Properties predicted by machine learning for possibly hypothetical materials (not simulated directly):

We ran ML-r2SCAN on a HfPt/amorphous ZrO₂ gate stack (remark: a learned potential made the glass) and found that its unrelaxed interfacial separation energy per unit area is 3.83 J/m².
When an orthorhombic Zn₂SnO₄ (001) [spinel (100)]/cubic InP (100) stack, fit 2 is calculated with ML-r2SCAN+rVV10 with HSE06 band edges, the valence band offset ΔEv (positive if lower in the substrate) is -1.80 eV.
We ran ML-r2SCAN+rVV10 on (TiO₂)₀.₈₂₅(Y₂O₃)₀.₀₅₈(SiO₂)₀.₁₁₆ glass (remark: a learned potential made the glass) and found that its Young's modulus is 116 GPa.
We ran ML-r2SCAN on a PbSn/amorphous Al₂O₃ gate stack (remark: a learned potential made the glass) and found that its unrelaxed interfacial separation energy per unit area is 0.31 J/m².
We ran ML-HSE06 on ordered SnTe₀.₂₅Se₁.₇₅ in R3 and found that its high-frequency dielectric constant ε∞ is 9.4.
When Ge₃Y₄ in R3̄m is calculated with ML-r2SCAN, from the Fermi surface, the mean intraband plasma frequency is 1.42 eV.
When Ga on Ca's site in BaCa2Si3O9 in P-1 (in the growth that favours it most) is calculated with ML-r2SCAN with HSE06 band edges (remark: further charges may be stable), the defect formation energy E^f for a mid-gap Fermi level is 1.14 eV.
We ran ML-PBEsol on Ta₆ZnIn₂Fe₃Ni₆ in R3m and found that its bulk resistivity at room temperature is 115 μΩ cm.
When the Al_Ni–Ni_Al double antisite in BaNiAlSi₂ in P3̄m1 (charge: 0) is calculated with ML-r2SCAN, the antisite pair formation energy (nearby sites) is 1.03 eV.
We ran ML-r2SCAN+rVV10 on cubic FeCo (110) on top of monoclinic Cu₂GeSe₃ (010) (remark: this method failed a lab check) and found that its interface separation energy is 2.31 J/m².
We ran ML-r2SCAN on Sr₃PtAg₃ in C2/m and found that its estimated VBM–CBM gap is 0.00 eV.
We ran ML-r2SCAN on a crystalline V₃ZrC₄/amorphous HfO₂ gate stack (remark: a learned potential made the glass; this method failed a lab check) and found that its metal gate effective work function is 4.37 eV.
When amorphous Ga42Hf35Ta23 oxide is calculated with ML-r2SCAN+rVV10 (remark: a learned potential made the glass), the volumetric mass density is 7.42 g/cc.
We ran ML-r2SCAN on the Sb_Au–Au_Sb double antisite in Ca₆Au₅Sb in Immm (charge: 0) and found that its antisite pair formation energy (nearby sites) is 0.28 eV.
When W on O's site in Ti5WO13 in P2/m is calculated with ML-HSE06 (remark: further charges may be stable), the E(+1/0) - E_VBM is 3.03 eV.
When the (010) face of As₂TeS₂ in Cm is calculated with ML-r2SCAN+rVV10, the specific surface energy is 0.37 J/m².
We ran ML-r2SCAN on Rh2PtZn3 in P4/mmm and found that its estimated VBM–CBM gap is 0.00 eV.
When Cmcm ZrSi2(021) on R-3m Ba3P2O8(0001) is calculated with ML-r2SCAN+rVV10 with HSE06 band edges (remark: this method failed a lab check), the Schottky barrier height for electrons is 5.06 eV.
When N on O's site in AcVO4 in P21/c is calculated with ML-HSE06 (remark: further charges may be stable), the E(+1/0) - E_VBM is 2.08 eV.
We ran ML-r2SCAN on the Ga_Co–Co_Ga double antisite in LaCo₆Ga₆ in Immm (charge: 0) and found that its antisite pair formation energy (nearby sites) is 0.70 eV.
When Li2Be14Ge3Te6P8 in Pmn21 is calculated with ML-r2SCAN, the bulk modulus is 72 GPa.
We ran ML-r2SCAN on Na₂UNbCoS₉ in Cm and found that its effective mass (holes) is 5.7 m_0.
We ran ML-r2SCAN+rVV10 with HSE06 band edges on arsenene monolayer/Nb (100) (remark: this method failed a lab check) and found that its Schottky barrier height for electrons is 1.22 eV.
We ran ML-r2SCAN+rVV10 on P63/mmc MoSe2(0001) on I-42d MgSiAs2(110) (remark: this method failed a lab check) and found that its interface separation energy is 0.27 J/m².
We ran ML-HSE06 + spin-orbit coupling on the Zn₀.₃₁₂₅Cd₀.₆₈₇₅Se–AlAs₀.₅₆₂₅Sb₀.₄₃₇₅ heterointerface, (001) orientation, at the in-plane lattice constant of InP (remark: this method failed a lab check) and found that its valence band offset ΔEv (positive if lower in the second layer) is -0.88 eV.
We ran ML-r2SCAN+rVV10 on the (101) surface of K2MgSe2 in Ibam and found that its ionization potential (IP) is 4.26 eV.
When the CdS₀.₁₂₅Se₀.₈₇₅–ZnS₀.₁₈₇₅Te₀.₈₁₂₅ heterointerface, (001) orientation, at the in-plane lattice constant of GaSb is calculated with ML-HSE06 + spin-orbit coupling (remark: this method failed a lab check), the valence band offset ΔEv (positive if lower in the second layer) is -0.77 eV.
When interstitial H in In2Si2O7 in Fd-3m is calculated with an ML model of the study of a defect (r2SCAN, against HSE06's band edges) (remark: further charges may be stable), the defect formation energy (DFE) with EF at the center of the band gap, under defect-favoring growth conditions is 0.65 eV.
When Cr3Sr on amorphous Al2O3 is calculated with ML-r2SCAN (remark: a learned potential made the glass), the unrelaxed interfacial separation energy per unit area is 2.21 J/m².
We ran ML-r2SCAN on the (001) surface of Ga2GeSe in I-42d (from the bulk band edges) and found that its ionization potential (IP) is 4.83 eV.
We ran ML-r2SCAN+rVV10 on NaLiMgGe in F4̄3m and found that its bulk modulus is 39.4 GPa.
When MgNiAu₄S₈O₃₂ in Fdd2 is calculated with ML-r2SCAN, the clamped-ion permittivity ε∞ computed with the r2SCAN functional is 3.19.